Values estimated by a neural network for known or invented materials (not simulated directly)

| compound | space group | system | method | remark | result |
|---|---|---|---|---|---|
| K2TP (C8H4K2O4) | P21/c, No. 14 | germanium replacing carbon | an ML model of the study of a defect (r2SCAN, against HSE06's band edges, with one trapped carrier's self-interaction removed) | further charges may be stable | defect formation energy for a midgap Fermi level, minimized over the allowed atomic chemical potentials 1.79 eV |
| KAgZnS2 | Cmme, No. 67 | - | ML-r2SCAN+rVV10 | - | hole effective mass 0.72 m_e |
| silver aluminium diselenide (AgAlSe2) | I-42d, No. 122 | (110) face | ML-r2SCAN+rVV10 | - | ionization energy 6.10 eV |
| La3BiO6 | R-3, No. 148 | hydrogen in an interstitial position | an ML model of the study of a defect (r2SCAN, against HSE06's band edges) | further charges may be stable | defect formation energy for a midgap Fermi level, minimized over the allowed atomic chemical potentials 0.82 eV |
| Y impurity in HCP Co at T = 400 K | - | - | ML-DFT-r2SCAN | - | Gibbs energy of GB segregation -1.38 eV |
| InAlN (12.5% In)/In0.125Al0.625Ga0.25N, coherently strained to (0001)-oriented Al0.5Ga0.5N | - | - | ML-HSE06 + SOC | this method failed a lab check | valence band offset of In0.125Al0.875N with respect to In0.125Al0.625Ga0.25N -0.21 eV |
| Ti7Hf5Mo9 | Cm, No. 8 | - | ML-DFT-r2SCAN | - | shear modulus G 47.3 GPa |
| CdBe4Te5 | P3m1 | - | ML-r2SCAN+rVV10 | without LO-TO splitting | highest phonon wavenumber at q = 0 (without LO–TO splitting) 540 cm-1 |